Rough figures, taken from calculations and perturbed at random

Formula & Space group & Case & Theory & Remark & Result \\
\hline
monoclinic HfO2 & - & Sc atom occupying a Hf lattice site paired with a Sc atom occupying a Hf lattice site & approximate HSE06 hybrid DFT & the host may rearrange around Sc_Hf–Sc_Hf(+1) & (+1/0) level relative to the valence band maximum 0.48 eV \\
monoclinic Hf1 O4 Zr1 & Pc, monoclinic & Al atom occupying a Hf lattice site paired with a N atom occupying an O lattice site, atomically ordered alloy & approximate HSE06 hybrid DFT & Al_Hf–N_O(+4) has rearranged away from the named sites & (+4/+3) level relative to the valence band maximum 1.44 eV \\
hexagonal GaN & - & P atom occupying a N lattice site paired with a Ga vacancy & approximate HSE06 hybrid DFT & P_N–v_Ga can rearrange into a lower defect & (-1/-2) level relative to the valence band maximum 2.53 eV \\
α-Al2O3 & R-3c & C on Al's site & approximate HSE06 hybrid DFT & - & (+1/0) level relative to the valence band maximum 4.73 eV \\